Throughout this document, values are a machine-learned model's estimates of what the named functional would produce, not calculations or measurements. Some random noise has been added.

For reference, the estimated HSE06 pair binding strength (energy by which the neutral pair lies below its separate neutral constituents) for the nearest-neighbour pair of one Nb atom in an interstitial position and the Zn-on-Si substitution in SiGe, ordered as zinc blende (the real alloy is random) is 2.0 eV.
Estimated HSE06 | Ga at a site normally held by Si adjacent to the S interstitial in SiGe, ordered as zinc blende (the real alloy is random) (remark: all defects neutral) | defect-defect binding energy | 0.8 eV
The table lists the estimated r2SCAN energy of segregation (dopant at the optimal interface site minus dopant in the semiconductor) for an interface between YIn (relaxed from COD 1539397) and Si(111) containing the Ni interstitial (remark: an idealized interface) as -1.7 eV.
Note that the estimated HSE06 pairing energy (isolated neutral defects minus neutral pair, positive if bound) for Re occupying one La site paired with substitutional P on the O site at nearest-neighbour distance in La2O3 is 1.58 eV.
As for an interstitial Cl atom with N substituting for Ge as its nearest neighbour in Ge (Fd-3m) (remark: all defects neutral), the binding energy with estimated HSE06 comes out at about 2.29 eV.
Applied to the Mo(110)/Mo-ended cubic perovskite-type SrMoO3(001) interface with 9.6e14 Zr atoms per square centimetre (remark: this method has passed no lab check, and failed one on pairs that react), estimated r2SCAN+rVV10 gives the relaxed interfacial work of separation as 3.8 J/m².
The estimated r2SCAN prediction for the best-site segregation energy of interstitial B at the interface between V3Sn (relaxed from COD 1540204) and Si(110) (remark: an idealized interface) is -3.83 eV.
If estimated r2SCAN is used for Au(111) on Ti-ended PbTiO3(100) (tetragonal perovskite structure) with 9.2e14 atoms/cm² of Mg trapped beneath the film (remark: not checked against measurements), the resulting work of separation after relaxation is 1.1 J/m2.
For a system consisting of the nearest-neighbour configuration of Sb occupying one Zr site and Au substituting for Zr in monoclinic ZrO2, the estimated HSE06 binding energy (cost of moving the two defects far apart, all species neutral) is 3.5 eV.
As for the C-on-Si substitution located at the SiGe3(001)/amorphous Y0.9Hf0.1O1.55 boundary (remark: an idealized interface; a learned potential made the glass), the bulk-to-interface segregation energy with estimated r2SCAN comes out at -1.43 eV.
Note on the centre in rutile SnO2 resulting from the capture of one Ni atom in an interstitial position by the O monovacancy: neutral binding energy (referenced to the two isolated neutral defects, positive if pairing is favoured) with estimated HSE06 is 1.1 eV.
The defect-pair binding energy that estimated HSE06 assigns to the O vacancy in polar orthorhombic HfO2 after capturing interstitial C (remark: all defects neutral) is 4.0 eV.
For the incremental binding energy (separate cluster and interstitial minus the combined complex, all neutral) of a single Cr interstitial attached to a vacancy with one C on neighbouring lattice sites in silicon, estimated HSE06 yields 3.85 eV.
If estimated HSE06 is used for a pair of adjacent defects in bulk 2H-WSe2 comprising an interstitial Zn atom and B at an interstitial site, the resulting complex binding energy (sum of the two neutral formation energies minus that of the neutral pair) is 1.3 eV.
The short answer is that the estimated r2SCAN dopant segregation energy (best interface site relative to the semiconductor interior, negative if the interface is preferred) for the Hf5Ge3 (Mn5Si3 type)/SiGe(110) heterointerface hosting interstitial Cl (remark: an idealized interface) is -2.78 eV.
